Neural-network predictions for possibly hypothetical materials (not calculations).

MnHf3O5N5 [P21/c] was studied in ML-r2SCAN, where its C33 equals 275 GPa. Within ML-r²SCAN+rVV10, MgLaLiSe3 [Cmcm] is found to have a C33 of 85 GPa. orthorhombic CaSc3S4 [Cmmm, orthorhombic] was studied in ML-r2SCAN, where its C33 equals 167 GPa. Within ML-r²SCAN+U, trigonal K3FeIr2O9 [P-3m1, trigonal] is found to have a C33 of 257 GPa. La2SbAl5 [P1] was studied in ML-r2SCAN, where its C33 equals 117 GPa. orthorhombic MnCo2Ge2 [Pmma, orthorhombic] was studied in ML-r2SCAN, where its C33 equals 265 GPa. tetragonal EuVO3 [I4/mcm, tetragonal] was studied in ML-r²SCAN+U, where its C33 equals 333 GPa. Li2In2SiS6 [Cc] was studied in ML-r2SCAN, where its C33 equals 62 GPa. Fe3Co2Al [Cm] was studied in ML-r2SCAN, where its C33 equals 332 GPa. ScHfRu2 [P4/mmm] was studied in ML-r2SCAN, where its C33 equals 326 GPa. tetragonal CoPdAl [P4/nmm, tetragonal] was studied in ML-r2SCAN, where its C33 equals 224 GPa. Within ML-r²SCAN+rVV10, C28H20Fe2N4O20Mg [P-1] is found to have a C33 of 46 GPa. LaIr3Al2 [P4/mmm] was studied in ML-r2SCAN, where its C33 equals 266 GPa. Within ML-r2SCAN, orthorhombic Ca5Mn2GeAs3 [Pnnm, orthorhombic] is found to have a C33 of 93 GPa. trigonal Mg2Zn4CPt [P-3m1, trigonal] was studied in ML-r2SCAN, where its C33 equals 174 GPa. Within ML-r2SCAN, tetragonal Si2Sb [I4/mmm, tetragonal] is found to have a C33 of 101 GPa. Within ML-r2SCAN, orthorhombic Ba6MgRu2O12 [Cmme, orthorhombic] is found to have a C33 of 180 GPa. Within ML-r²SCAN+rVV10, C3H10Br3NSn [P21] is found to have a C33 of 15 GPa. Within ML-r2SCAN, trigonal TiInRuO6 [P-31c, trigonal] is found to have a C33 of 217 GPa. ScCuGa [P-62m] was studied in ML-r2SCAN, where its C33 equals 140 GPa. orthorhombic Mg4Pt3Ag [Pmm2, orthorhombic] was studied in ML-r2SCAN, where its C33 equals 153 GPa. Within ML-r²SCAN+rVV10, triclinic ZrAs2O6F2 [P-1, triclinic] is found to have a C33 of 58 GPa. tetragonal V7GaP8 [P4/mmm, tetragonal] was studied in ML-r2SCAN, where its C33 equals 245 GPa. orthorhombic Ba3Mg5 [Cmmm, orthorhombic] was studied in ML-r2SCAN, where its C33 equals 29 GPa.